Estimates, from a fitted model

Columns: ML-estimated Vickers hardness [HV]; ML-estimated melting point T_m [K]
PrSi6 = 800 1300
YS12 (No. 225) = 130 520
VW3 (No. 71) = 630 2900
BSbRh3 = 540 1500
K4Ag4Si14.25Ge4.75 = 450 950
CaZn3C4O12 = 470 1100
K3SmSi2Se7 = 170 1100
SrB4 = 2400 2700